Surrogate-model predictions.

With ML-r2SCAN, we obtain for the (01-18) surface of Ca2Sc2O5 in R3m a specific surface energy of 1.14 J m⁻². With ML-r²SCAN with HSE06 band edges, we obtain for the Ti₃Cu₄–GaN(0001̄) interface (remark: this method failed a lab check) a φ_Bn of 0.54 eV. Calculations on melt-quenched amorphous titanium-tellurium-sulfur (13 at.% Ti, 13 at.% Te and 74 at.% S) with ML-r2SCAN (remark: a learned potential made the glass) yield a zero-frequency dielectric constant of 12.3. Calculations on the Ti₂Pd₃–O-terminated diamond(111) interface with ML-r2SCAN yield a specific interfacial energy of -5.76 J m⁻².